Machine-learning estimates, not calculations

Crystal, Space group, Case, Method, Remark, Result
zinc-blende silicon carbide, -, (As(Si)–Fe(i)) defect complex, surrogate HSE06, -, E_b for neutral pair from neutral constituents (energy cost of separating the pair) 0 eV
diamond-cubic Ge, Fd-3m, C on Ge's site next to Sb on Ge's site, ML-HSE06, shallow levels aren't counted, (-1/0) thermodynamic transition level below the conduction band edge 0.08 eV
wurtzite ZnO, P63mc, Ca on Zn's site next to Se on O's site, surrogate HSE06, -, "E_b for p-type limit, E_F = E_v (energy cost of separating the pair) 0.18 eV"
BN, F-43m, Si on B's site next to Zr on B's site, estimated HSE06, -, E_b for Si(B)^+1 + Zr(B)^+1 -> (Si(B)-Zr(B))^+2 (energy cost of separating the pair) -0.67 eV
β-silicon nitride, -, "migration of the tantalum interstitial, q = +3", estimated HSE06, -, migration barrier 1 eV
rutile stannic oxide, -, "migration of the carbon interstitial, q = 0", estimated HSE06, -, migration barrier 1.74 eV
anatase titania, -, "diffusion of the Si(O)-v(O) complex, q = 0", ML-predicted r²SCAN, -, migration barrier 2.28 eV
α-quartz silicon dioxide, P3221, (Ca(Si)–Si(i)) defect complex, ML-estimated HSE06, -, E_b for Ca(Si)^-2 + Si(i)^+1 -> (Ca(Si)-Si(i))^-1 (energy cost of separating the pair) 3.59 eV
wurtzite beryllia, P63mc, (Ca(Be)–K(Be)) defect complex, surrogate HSE06, -, E_b for Ca(Be)^-2 + K(Be)^-1 -> (Ca(Be)-K(Be))^-3 (energy cost of separating the pair) 0.1 eV
AlN, P63mc, "Te migration by the vacancy mechanism, wurtzite, on N's site, paired with a vacancy of N, charge +4", ML-r²SCAN, -, migration barrier 3.53 eV
3C-gallium(III) phosphide, -, (In(Ga)–K(Ga)) defect complex, surrogate HSE06, shallow levels aren't counted, (-2/-1) thermodynamic transition level above the valence band edge 0.88 eV
monoclinic HfO2, P21/c, Mn on Hf's site next to interstitial Hf, ML-HSE06, -, E_b for Mn(Hf)^-2 + Hf(i)^+3 -> (Mn(Hf)-Hf(i))^+1 (energy cost of separating the pair) 3.22 eV
InGaZnO4 (IGZO), P2/m, "(Cd(Zn)–Ti(In)) defect complex, an ordered alloy", ML-estimated HSE06, -, E_b for Cd(Zn)^0 + Ti(In)^+1 -> (Cd(Zn)-Ti(In))^+1 (energy cost of separating the pair) 0.12 eV
cubic yttrium(III) oxide, -, (v(O)–Co(i)) defect complex, ML-estimated HSE06, -, E_b for neutral pair from neutral constituents (energy cost of separating the pair) 0.67 eV
β-gallia, -, (Al(Ga)–As(O)) defect complex, ML-predicted HSE06, -, E_b for Al(Ga)^0 + As(O)^+5 + h⁺ -> (Al(Ga)-As(O))^+6 (energy cost of separating the pair) 0.12 eV
Al2O3, C2/m, "Ta migration by the interstitial mechanism, θ-phase, charge +2", surrogate r²SCAN, -, migration barrier 1.38 eV